Estimates for ideal, clean interfaces

- BaCeO$_{3}$ (010) on a SnO$_{2}$ (100) substrate: surrogate r2SCAN+rVV10 interface separation energy 1.2 J/m^2
- Co(0001) on CaWO4(001) (scheelite structure): surrogate r2SCAN+rVV10 (remark: this method failed a lab check: a work of adhesion's change between two substrates) work of interfacial separation per unit area 1 J/m^2
- LaSn$_{3}$ (100) on a BaSe (100) substrate: surrogate r2SCAN+rVV10 (remark: this method failed a lab check: work of separation) interface separation energy 1.1 J/m^2
- TlAlF$_{4}$ (001) on a Ca$_{3}$VN$_{3}$ (100) substrate: surrogate r2SCAN+rVV10 interface separation energy 0.8 J/m^2